Estimates for ideal, clean interfaces

1. film of trigonal Cs₂PtC₂(10-10) on monoclinic AlGa₃N₄(010) [wurtzite (11-20)]: surrogate r2SCAN+rVV10 work of separation 0.52 J/m²
2. film of cubic HfW₂(111) on face-centered cubic Al(100): surrogate r2SCAN+rVV10 work of separation 4.81 J/m²
3. film of cubic TmAu(110) on rhombohedral Bi(01-12): surrogate r2SCAN+rVV10 work of separation 1.65 J/m²
4. film of cubic Rb₂Se(111) on tetragonal ZnF₂(100): surrogate r2SCAN+rVV10 work of separation 0.32 J/m²
5. film of body-centered cubic K(110) on monoclinic Pd₇Se₂(001): surrogate r2SCAN+rVV10 work of separation 1.46 J/m²
6. film of tetragonal Ta₂Si(112) on CuAu-type NbIr(100): surrogate r2SCAN+rVV10 work of separation 5.24 J/m²
7. Ti(0001)/HfO₂(101) (tetragonal zirconia structure) interface: surrogate r2SCAN+rVV10 (remark: this method failed a lab check: a work of adhesion's change between two substrates) work of separation 2.73 J/m²
8. film of pyrite-type PdSb₂(110) on face-centered cubic Al(100): surrogate r2SCAN+rVV10 work of separation 1.94 J/m²
9. film of TiSi₂(111) [Fddd] on scheelite ZrGeO₄(103): surrogate r2SCAN+rVV10 (remark: this method failed a lab check: work of separation) work of separation 1.99 J/m²
10. film of tetragonal NbTe₄(110) on monoclinic Nb₂O₅(001): surrogate r2SCAN+rVV10 (remark: this method failed a lab check: work of separation) work of separation 0.28 J/m²
11. Pd(111) on Mg-ended MgB2(0001) (aluminium diboride structure): surrogate r2SCAN+rVV10 (remark: this method has passed no lab check, and failed one on pairs that react) work of separation 4.05 J/m²
12. film of orthorhombic Fe₃Al₂Si₄(001) on tetragonal Ta₄N₅(100): surrogate r2SCAN+rVV10 work of separation 2.77 J/m²
13. film of rhombohedral Sb(0001) on fcc Cu(110): surrogate r2SCAN+rVV10 work of separation 1.36 J/m²
14. film of cubic LuMg(110) on hexagonal NbB₂(10-11): surrogate r2SCAN+rVV10 work of separation 2.99 J/m²
15. Pm-3m AuZn(100) on I41/amd TiO2(101): surrogate r2SCAN+rVV10 (remark: this method failed a lab check: work of separation) work of separation 1 J/m²
16. film of orthorhombic Mo₂C(010) on 3C-Ag(110): surrogate r2SCAN+rVV10 work of separation 2.57 J/m²
17. Fm-3m VN(100) on Fddd Ag2SeO4(011): surrogate r2SCAN+rVV10 (remark: this method failed a lab check: work of separation) work of separation 1.03 J/m²
18. film of cubic ZrRh₃(111) on tetragonal Ta₂Ni(110): surrogate r2SCAN+rVV10 work of separation 5.53 J/m²
19. film of tetragonal InGaAs₂(100) [zincblende (110)] on cubic NaCl(100): surrogate r2SCAN+rVV10 work of separation 0.3 J/m²
20. film of cubic SrPd₂(100) on cubic LaRu₂(110): surrogate r2SCAN+rVV10 work of separation 2.69 J/m²
21. Mg(0001)/B-terminated MgB₂(10−14) (aluminium diboride type) interface: surrogate r2SCAN+rVV10 (remark: this method has passed no lab check, and failed one on pairs that react) work of separation 1.58 J/m²
22. film of orthorhombic VB(010) on hexagonal CrSi₂(10-10): surrogate r2SCAN+rVV10 (remark: this method failed a lab check: work of separation) work of separation 4.82 J/m²
23. film of orthorhombic NiGe(101) on cementite-type Cr₃C(011): surrogate r2SCAN+rVV10 work of separation 3.88 J/m²
24. film of body-centered cubic Li(111) on hexagonal Hf₃Al₃C₅(0001): surrogate r2SCAN+rVV10 work of separation 1.68 J/m²
25. film of cubic Ba₃SnO(110) on half-Heusler ZrCoBi(110): surrogate r2SCAN+rVV10 (remark: this method failed a lab check: work of separation) work of separation 1.04 J/m²
26. Pb(111) on BaWO4(101) (scheelite structure): surrogate r2SCAN+rVV10 (remark: this method failed a lab check: a work of adhesion's change between two substrates) work of separation 0.38 J/m²
27. film of cubic Mo₃Si(111) on NaCl-type TbN(100): surrogate r2SCAN+rVV10 (remark: this method failed a lab check: work of separation) work of separation 2.93 J/m²
28. film of body-centered cubic Ta(110) on chalcopyrite-type ZnSnSb₂(110): surrogate r2SCAN+rVV10 (remark: this method failed a lab check: work of separation) work of separation 2.45 J/m²
29. Pt(111)/NiSi(011) (MnP type) interface: surrogate r2SCAN+rVV10 (remark: this method has passed no lab check, and failed one on pairs that react) work of separation 4.05 J/m²
30. Al₃Sc(111)/Ti-terminated PbTiO₃(100) (tetragonal perovskite type) interface: surrogate r2SCAN+rVV10 (remark: this method failed a lab check: a work of adhesion's change between two substrates) work of separation 1.51 J/m²
31. P6/mmm HfB2(0001) on R-3m PdCoO2(01-12): surrogate r2SCAN+rVV10 work of separation 4.44 J/m²
32. film of cubic ZrN(100) on trigonal BaMg₂Sb₂(0001): surrogate r2SCAN+rVV10 (remark: this method failed a lab check: work of separation) work of separation 1.04 J/m²